Machine-learning estimates, not calculations

## zinc-blende SiGe, Zn_Si-Fe_i pair, an ordered alloy
ML-estimated HSE06 results
remark: shallow levels aren't counted
thermodynamic 0/-1 level above the valence band: 0.31 eV

## β-Ga2O3, nearest-neighbor pair of substitutional Cd on the Ga sublattice and Be on the Ga site
ML-estimated HSE06 results
reaction energy gain for Be_Ga(0) + Cd_Ga(+1) → Be_Ga–Cd_Ga(+1): 0.78 eV

## wurtzite AlN, Ta on the Al site next to a Cr interstitial
ML-estimated HSE06 results
complex binding energy for total charge -2: 1.77 eV

## ZnTe, Lu_i [+1], zinc-blende
estimated r2SCAN results
migration energy: 1.31 eV

## 3C-SiC, B on C's site next to Mg on C's site
estimated HSE06 results
remark: shallow levels aren't counted
(0/-1) level measured from the valence band maximum: 1.32 eV

## Al2O3 (R-3c), copper hopping via vacancies, corundum, on Al's site, paired with a vacancy of Al, charge -5
ML-r2SCAN results
long-range migration barrier: 2.25 eV

## zinc-blende GaSb (F-43m), Ga on Sb's site next to interstitial Na
ML-predicted HSE06 results
binding energy (positive if they attract) (Fermi level at the conduction band's bottom): 0.64 eV

## hafnon, HfSiO4, substitutional Ga on the Si site and one Y atom in place of a host Hf atom on neighbouring sites
ML-HSE06 results
binding energy with pair and constituents neutral: 0.44 eV

## beta-Si3N4 (P63/m), nearest-neighbor pair of Hf in place of one Si atom and Fe replacing a Si atom
ML-predicted HSE06 results
remark: shallow levels aren't counted
(-1/-2) level measured from the valence band maximum: 3.73 eV

## rutile TiO2, complex of Na at a site normally held by Ti and Y occupying one Ti site at nearest-neighbour separation
estimated HSE06 results
binding energy (positive if they attract) (Na_Ti(-1) + Y_Ti(-1) → Na_Ti–Y_Ti(-2)): 0.13 eV

## diamond, first-neighbour pair formed by the Al-on-C substitution and F occupying one C site
ML-estimated HSE06 results
remark: shallow levels aren't counted
transition level above valence band (0/-1): 3.19 eV

## monoclinic HfO2 (P21/c), interstitial Na atom with the Y_Hf substitutional defect as its nearest neighbour
ML-estimated HSE06 results
pair binding energy (Y_Hf(0) + Na_i(+1) → Y_Hf–Na_i(+1)): 0.14 eV